Provenance: each value below was estimated by a machine-learned model emulating the named method, and none was calculated or measured. Some random noise has been added.

Entry for the VIr/Si(001) interface with a substitutional Te atom (remark: an idealized interface): ML-r2SCAN interfacial segregation energy = -1.3 eV.
When the VIr/Si(001) heterointerface hosting N substituting for Si (remark: an idealized interface) is treated with ML-r2SCAN, the interface segregation energy (lowest-energy interface site minus semiconductor bulk site) is -3.23 eV.
The short answer is that the ML-r2SCAN segregation energy per dopant atom for an interstitial Cu atom sitting between the V3Pd (relaxed from COD 1523039) film and the Si(110) surface (remark: an idealized interface) is -1.32 eV.
For a system consisting of an extra vanadium atom between lattice sites located at the Si(001)/NbCo2Ga boundary (remark: an idealized interface), the ML-r2SCAN dopant segregation energy (positive if the dopant prefers the semiconductor interior to every interface site) is -1.71 eV.
For the segregation energy (energy change on moving the dopant from inside the semiconductor to its most stable interface site) for an interstitial Cl atom at the Zr2Si/Si(111) interface (remark: an idealized interface), the ML-r2SCAN value is -2.46 eV.
For In occupying one Si site at the boundary between Si(001) and a film of amorphous Tb2O3 (remark: an idealized interface; a learned potential made the glass), the bulk-to-interface transfer energy (dopant energy at the best interface site minus that in the semiconductor) expected from ML-r2SCAN is about -0.2 eV.
For one N atom in an interstitial position at the boundary between Si(110) and a film of NiGe (MnP type) (remark: an idealized interface), we find the ML-r2SCAN segregation energy per dopant atom to be -1.39 eV.
Note on a single In atom replacing Si where Pd2Ge (Fe2P type) meets Si(111) (remark: an idealized interface): solute segregation energy (energy with the dopant at its preferred interface site less that with it in the semiconductor) with ML-r2SCAN is -1.1 eV.
With the ML-r2SCAN functional, the segregation energy (best interface site versus semiconductor bulk, negative values favour pile-up) for substitutional Ge on the Si site located at the Si(001)/Ta2Co boundary (remark: an idealized interface) works out to -0.2 eV.
Entry for the Fe_i defect at the interface of Ge(111) with an overlayer of ZrRu (relaxed from COD 1539013) (remark: an idealized interface): ML-r2SCAN segregation energy (best interface site versus semiconductor bulk, negative values favour pile-up) = -3.65 eV.
ML-r2SCAN interface segregation energy (referenced to the dopant inside the semiconductor, negative if the best interface site attracts it) for Zr3Au on Ge(001) with a substitutional Al atom at the interface (remark: an idealized interface): about -0.9 eV.
The ML-r2SCAN prediction for the segregation energy (energy change on moving the dopant from inside the semiconductor to its most stable interface site) of interstitial O at the plane of contact between CoSi2 (fluorite type) and Si(110) (remark: an idealized interface) is -0.2 eV.
